Surrogate-model predictions

Compound & Theory & Remark & Result \\
\hline
tetragonal CrO$_{2}$(110) covered by CsCl-type NdCd(100) & ML-predicted r²SCAN+rVV10 & - & interface separation energy 4.09 J m⁻² \\
Im-3m Li(110) on Ibam V6Si5(010) & ML-predicted r²SCAN+rVV10 & - & interface separation energy 2.08 J m⁻² \\
cubic Ar(111) covered by hexagonal ScB$_{2}$(0001) & ML-predicted r²SCAN+rVV10 & this method failed a lab check: work of separation & interface separation energy 0.26 J m⁻² \\
cubic RbBr(100) covered by hexagonal NiSb(10-10) & ML-predicted r²SCAN+rVV10 & this method failed a lab check: work of separation & interface separation energy 0.22 J m⁻² \\
orthorhombic CaZrO$_{3}$(100) covered by cubic ScAl$_{3}$(110) & ML-predicted r²SCAN+rVV10 & this method failed a lab check: work of separation & interface separation energy 2.06 J m⁻² \\
trigonal TiS$_{2}$(0001) covered by orthorhombic YGe(111) & ML-predicted r²SCAN+rVV10 & this method failed a lab check: work of separation & interface separation energy 1.31 J m⁻² \\
Y(0001) on LiCl(001) (rock salt structure) & ML-predicted r²SCAN+rVV10 & this method failed a lab check: a work of adhesion's change between two substrates & work of interfacial separation per unit area 0.45 J m⁻² \\
α-SnWO$_{4}$(010) covered by cubic ZnAl$_{2}$O$_{4}$(111) & ML-predicted r²SCAN+rVV10 & - & interface separation energy 2.38 J m⁻² \\
zinc-blende AlSb(110) covered by hexagonal AgCoO$_{2}$(10-10) & ML-predicted r²SCAN+rVV10 & - & interface separation energy 1.45 J m⁻² \\
hexagonal CdSe(10-10) covered by cubic SrSe(100) & ML-predicted r²SCAN+rVV10 & - & interface separation energy 0.42 J m⁻² \\
tetragonal SrWO$_{4}$(001) covered by L12 ScRh$_{3}$(100) & ML-predicted r²SCAN+rVV10 & this method failed a lab check: work of separation & interface separation energy 1.45 J m⁻² \\
cubic LaTe(100) covered by cubic ScPd$_{3}$(100) & ML-predicted r²SCAN+rVV10 & - & interface separation energy 2.4 J m⁻² \\